Estimated by a model fitted to DFT

compound & space group & system & functional & remark & result \\
\hline
monoclinic ZrO2 & - & La on the Zr site paired with a Zr_O substitution & estimated HSE06 & shallow levels aren't counted & transition level above valence band (+3/+1) 3.25 eV \\
theta-Al2O3 & C2/m & nearest-neighbour pair of one Si atom in place of a host Al atom and Na on the Al sublattice & ML-predicted HSE06 & shallow levels aren't counted & ε(0/-1) above the valence band maximum 1.14 eV \\
silicon & - & Al_Si-Cl_i complex & estimated HSE06 & - & binding energy of the pair in charge state 0 1 eV \\
wurtzite GaN & P63mc & Si replacing a Ga atom paired with interstitial Mn & ML-HSE06 & shallow levels aren't counted & +4/+3 thermodynamic level (from VBM) 0.06 eV \\
zinc-blende GaAs & - & first-neighbour pair formed by an extra Mn atom between lattice sites and one H atom in an interstitial position & ML-predicted HSE06 & - & E_B (neutral) 1.76 eV \\
monoclinic HfO2 & - & nearest-neighbour configuration of a vacancy left by a missing Hf atom and a vacancy left by a missing Hf atom & estimated HSE06 & - & binding energy of the neutral pair 1.13 eV \\
GeO2 & - & Sb interstitial with charge +5, rutile & ML-r2SCAN & - & hopping barrier for long-range diffusion 2.08 eV \\
bixbyite Sc2O3 & - & Ti_Sc substitutional defect and the Mn_i defect side by side & ML-estimated HSE06 & shallow levels aren't counted & transition level above valence band (+1/0) 3.97 eV \\
hexagonal La2O3 & P-3m1 & vacancy of O next to interstitial vanadium (V, which isn't a vacancy) & ML-HSE06 & - & pair binding energy (Va$_{O}^{+1}$ + vanadium$_{i}^{+1}$ ⇌ (Va$_{O}$–vanadium$_{i}$)$^{+2}$, positive if bound) 0.45 eV \\
bixbyite In2O3 & Ia-3 & Ca on In's site next to a vacancy of O & ML-HSE06 & - & pair binding energy (Ca_In(0) + v_O(+2) → Ca_In–v_O(+2)) 0.47 eV \\
bulk 2H-WSe2 & - & interstitial P, q = -1 & estimated r2SCAN & - & kinetic barrier to long-range diffusion 1.19 eV \\
tetragonal SrTiO3 & I4/mcm & nearest-neighbor pair of Mo on the Sr site and Ga substituting for Sr & surrogate HSE06 & shallow levels aren't counted & thermodynamic -1/-2 level above the valence band 3.36 eV \\
β-Si3N4 & P63/m & Zr atom occupying a Si site beside Mg at a Si site & estimated HSE06 & - & complex binding energy, Mg_Si(0) + Zr_Si(0) + h⁺ → Mg_Si–Zr_Si(+1) 0.71 eV \\
B3 AlAs & - & Li substituting for Al beside a Be atom occupying an Al site & ML-HSE06 & shallow levels aren't counted & thermodynamic charge transition level (-2/-3) from the valence band 1.26 eV \\
C & Fd-3m & nearest-neighbor pair of an extra, interstitial H atom and interstitial Cu & surrogate HSE06 & shallow levels aren't counted & (+1/0) level measured from the valence band maximum 1.55 eV \\
HfZrO4 & Pc & extra Cr atom between lattice sites paired with Re occupying one Hf site at nearest-neighbour distance, an ordered alloy & ML-estimated HSE06 & shallow levels aren't counted & (+1/0) level measured from the valence band maximum 3.75 eV \\
ZB InP & - & one Ga atom in place of a host P atom as a nearest neighbour of In on the P sublattice & ML-HSE06 & - & neutral binding energy 0.75 eV \\
SiC & - & interstitial Cu in the +2 charge state, 4H & ML-predicted r2SCAN & - & migration barrier 1.34 eV \\
YOF & - & La(i) [+3], rhombohedral & surrogate HSE06 & - & hopping barrier for long-range diffusion 2.45 eV \\
zinc-blende ZnTe & - & Mn_i(+1) & ML-HSE06 & - & long-range migration barrier 0.34 eV \\
MgO & Fm-3m & C substituting for Mg paired with a Ga atom occupying an O site & surrogate HSE06 & - & binding energy (positive if they attract) (C_Mg(-2) + Ga_O(-1) → C_Mg–Ga_O(-3)) 2.74 eV \\
CdTe & F-43m & migration of interstitial Sb, zinc-blende, charge -1 & surrogate HSE06 & - & migration enthalpy 0.67 eV \\
β-Ga2O3 & - & K_Ga substitutional defect immediately neighbouring In occupying one Ga site & surrogate HSE06 & - & binding energy (positive if they attract) (In_Ga(0) + K_Ga(0) → In_Ga–K_Ga(0)) 0.09 eV \\
cubic BN & - & Ca on B's site next to Sn on B's site & ML-predicted HSE06 & - & binding energy for E_F pinned at mid-gap 0.64 eV \\